Q: What does ML-DFT (r2SCAN) give for Co4Si8Ag3Au9 (R-3)?
A: The wavelength of the dip in reflectivity is 515 nm.

Q: What does ML-DFT (r2SCAN) give for InRh4Y3 (P4/mmm, No. 123)?
A: The wavelength of the dip in reflectivity is 448 nm.

Q: What does ML-r2SCAN+rVV10 give for CuBa6C2 (C2/m, No. 12)?
A: The wavelength of the dip in reflectivity is 501 nm.

Task: estimate the ML-DFT (r2SCAN) result for Ni2SrSb5 (Immm, No. 71).
Answer: wavelength of the dip in reflectivity 446 nm

Q: What does ML-DFT (r2SCAN) give for Y2Sn3Ge2Bi4S (P-43m)?
A: The wavelength of the dip in reflectivity is 487 nm.

Task: estimate the ML-DFT (r2SCAN) result for Ru4Bi2Sc2B (I4/mmm, No. 139).
Answer: wavelength of the dip in reflectivity 507 nm

Q: What does ML-r2SCAN+rVV10 give for PtSrAs (P-6m2, No. 187)?
A: The wavelength of the dip in reflectivity is 501 nm.

Q: What does ML-DFT (r2SCAN) give for W6Ta5Ti (Immm, No. 71)?
A: The wavelength of the dip in reflectivity is 500 nm.

Task: estimate the ML-DFT (r2SCAN) result for Au4Ru16Sc17Hf3 (C2/m, No. 12).
Answer: wavelength of the dip in reflectivity 455 nm

Q: What does ML-DFT (r2SCAN) give for ZrW5Mo6 (Immm)?
A: The wavelength of the dip in reflectivity is 436 nm.

Task: estimate the ML-DFT (r2SCAN) result for GaAuMg3 (Pmmn, No. 59).
Answer: wavelength of the dip in reflectivity 645 nm

Task: estimate the ML-DFT (r2SCAN) result for Ga3AuIr4Ca2 (P-4m2, No. 115).
Answer: wavelength of the dip in reflectivity 529 nm

Task: estimate the ML-DFT (r2SCAN) result for InNi2Ho4Ge4 (C2/m, No. 12).
Answer: wavelength of the dip in reflectivity 489 nm

Task: estimate the ML-DFT (r2SCAN) result for Au3Sr4 (I4/mmm, No. 139).
Answer: wavelength of the dip in reflectivity 419 nm

Task: estimate the ML-DFT (r2SCAN) result for PdNi3La2 (R-3m, No. 166).
Answer: wavelength of the dip in reflectivity 558 nm

Q: What does ML-DFT (r2SCAN) give for MgBa2Sb3 (Pmm2, No. 25)?
A: The wavelength of the dip in reflectivity is 579 nm.